Estimates for ideal, clean interfaces

cubic zinc sulfide (100)/hexagonal gallium nitride (10-10) stack | surrogate r2SCAN+rVV10 | work of separation: 1.2 J m-2
fcc lead(110)/monoclinic Ta2Te3(20-1) stack | surrogate r2SCAN+rVV10 | work of separation: 0.6 J m-2
calcium(111) deposited on tugarinovite-structured molybdenum dioxide (010) | surrogate r2SCAN+rVV10 (remark: this method has passed no lab check, and failed one on pairs that react) | work of separation: 3.2 J m-2
I4/mmm SrGa4(112) on R-3m HgIn(11-20) | surrogate r2SCAN+rVV10 | work of separation: 1.2 J m-2